Predictions of a model fitted to DFT for known or invented materials.

| compound | functional | remark | Φ_m,eff [eV] |
|---|---|---|---|
| ZrO2 with a largely disordered Hf3Cu overlayer | ML-r²SCAN | a learned potential made the glass; this method failed a lab check | 3.65 |